Crystal	Symmetry	Method	Lowest-energy plasmon [eV]
Ca5As2	No. 2	ML-r2SCAN+rVV10	11.7
Ca5Pt3	No. 140	ML-r2SCAN	8.8